Y5ZrRh6 (Immm) was studied in ML-r2SCAN, where its real part of the relative permittivity at 633 nm equals -3.4. C8H10O8V2U (P21/c) was studied in ML-r²SCAN+rVV10 shifted to the HSE06 gap, where its Abbe number equals 19.6. Al4Zn4P22RhW (C2/c) was studied in ML-r²SCAN+rVV10, where its total magnetic moment per atom equals 0.000 μB per atom. Within ML-r2SCAN, Ni8Pt (I4/mmm) is found to have a real part of the relative permittivity at 633 nm of -15.8. Na2H2P2O7 (P1) was studied in ML-r²SCAN shifted to the HSE06 gap, where its energy at which direct absorption first reaches 1 per micrometre equals 8.21 eV. CaTiAl2 (Pnma) was studied in ML-r2SCAN, where its R at the reflectance dip equals 46.4 %. Pt2InZn (P4/mmm) was studied in ML-r2SCAN, where its lowest plasma frequency ω_p equals 6.24 eV. Within ML-r²SCAN+rVV10, Sr2ZnRh (R3m) is found to have a ρ_0λ along the best axis of 17.5 ×10⁻¹⁶ Ω m². Within ML-r2SCAN, Hf5Si2Te2 (Cmce) is found to have a worst-axis ρ_0λ of 73 ×10⁻¹⁶ Ω m². Within ML-r2SCAN, Li2ZnSn2S6 (Pna21) is found to have a maximum longitudinal piezoelectric stress coefficient of 0.27 C m⁻². Within ML-r²SCAN+SOC, RbAg2TaO4 (Ama2) is found to have a conduction-band spin-splitting coefficient α of 0.0704 eV Å. Within ML-r2SCAN, Y3NiZn2 (Pnma) is found to have an imaginary part of the dielectric function at 633 nm of 15.8.